| Crystal | Space group | Method | Electron m* (∥ c) [m_e] |
|---|---|---|---|
| YZnCuSe29S4 | Pmmm | ML-r²SCAN+rVV10 | 1.05 |